Estimated by a model fitted to DFT

compound  theory  remark  result
CuZn(110)–MoB(112) (α-MoB structure) interface  ML-predicted r2SCAN+rVV10  this method has passed no lab check, and failed one on pairs that react  separation work 3.32 J/m²
ScPd₃(100) [Pm3̄m] on Pb₂OClF(010) [Cmme]  ML-predicted r2SCAN+rVV10  this method failed a lab check: work of separation  ideal work of separation (W_sep) 0.94 J/m²
K₂PdCl₆(111) [Fm3̄m] on Si(111) [Fd3̄m]  ML-predicted r2SCAN+rVV10  -  ideal work of separation (W_sep) 1.61 J/m²
Zr₃Si(110) [P4₂/n] on AlAs(110) [F4̄3m]  ML-predicted r2SCAN+rVV10  this method failed a lab check: work of separation  ideal work of separation (W_sep) 2.63 J/m²
I4/mmm HfH2(112) on P3121 IrGe4(10-11)  ML-predicted r2SCAN+rVV10  -  ideal work of separation (W_sep) 2.35 J/m²
IrO₂(110) [P4₂/mnm] on ScNiBi(100) [F4̄3m]  ML-predicted r2SCAN+rVV10  this method failed a lab check: work of separation  ideal work of separation (W_sep) 3.11 J/m²
F-43m NiMnSb(111) on Fm-3m SrO(100)  ML-predicted r2SCAN+rVV10  this method failed a lab check: work of separation  ideal work of separation (W_sep) 1.43 J/m²
I4/mcm Ni2B(110) on P6/mmm YSi2(11-20)  ML-predicted r2SCAN+rVV10  -  ideal work of separation (W_sep) 4.18 J/m²
Co(101̄1) [P6₃/mmc] on Pd₂Si(101̄0) [P6̄2m]  ML-predicted r2SCAN+rVV10  -  ideal work of separation (W_sep) 3.6 J/m²
In(001) [I4/mmm] on AlSb(110) [F4̄3m]  ML-predicted r2SCAN+rVV10  this method failed a lab check: work of separation  ideal work of separation (W_sep) 0.83 J/m²
Co₂Si(001) [Pnma] on V(110) [Im3̄m]  ML-predicted r2SCAN+rVV10  -  ideal work of separation (W_sep) 5.38 J/m²
Pm-3m Cu3Au(111) on Fm-3m CaTe(100)  ML-predicted r2SCAN+rVV10  this method failed a lab check: work of separation  ideal work of separation (W_sep) 1.02 J/m²
Co(0001) [P6₃/mmc] on InGaSb₂(100) [P4̄m2] [zincblende (110)]  ML-predicted r2SCAN+rVV10  this method failed a lab check: work of separation  ideal work of separation (W_sep) 1.95 J/m²
Cu₃Sn(021) [Pmmn] on ZrS₂(0001) [P3̄m1]  ML-predicted r2SCAN+rVV10  this method failed a lab check: work of separation  ideal work of separation (W_sep) 0.62 J/m²
V(100) [Im3̄m] on SiO₂(100) [P4₁2₁2]  ML-predicted r2SCAN+rVV10  this method failed a lab check: work of separation  ideal work of separation (W_sep) 2.74 J/m²
Nb(110)–SiC(110) (zinc blende structure) interface  ML-predicted r2SCAN+rVV10  this method failed its lab check  separation work 3.94 J/m²
HfN(100) [Fm3̄m] on Ca₄Sb₂O(001) [I4/mmm]  ML-predicted r2SCAN+rVV10  this method failed a lab check: work of separation  ideal work of separation (W_sep) 0.84 J/m²
Re(0001) [P6₃/mmc] on ZrIr₃(111) [Pm3̄m]  ML-predicted r2SCAN+rVV10  -  ideal work of separation (W_sep) 6.16 J/m²
LiGa(111) [Fd3̄m] on ZrSi₂(010) [Cmcm]  ML-predicted r2SCAN+rVV10  -  ideal work of separation (W_sep) 1.9 J/m²
W(110) [Pm3̄n] on WN(0001) [P6̄m2]  ML-predicted r2SCAN+rVV10  -  ideal work of separation (W_sep) 6.62 J/m²
Fd-3m Ti2C(111) on P63/mmc Cr2AlC(0001)  ML-predicted r2SCAN+rVV10  -  ideal work of separation (W_sep) 5.48 J/m²
WSi₂(001) [I4/mmm] on Fe₂B(211) [I4/mcm]  ML-predicted r2SCAN+rVV10  -  ideal work of separation (W_sep) 4.04 J/m²
SrGd₂O₄(001) [Pnma] on Ba₃As₁₄(010) [P2₁/c]  ML-predicted r2SCAN+rVV10  -  ideal work of separation (W_sep) 0.77 J/m²
Fm-3m Pt(100) on I41/amd ScVO4(110)  ML-predicted r2SCAN+rVV10  this method failed a lab check: work of separation  ideal work of separation (W_sep) 1.02 J/m²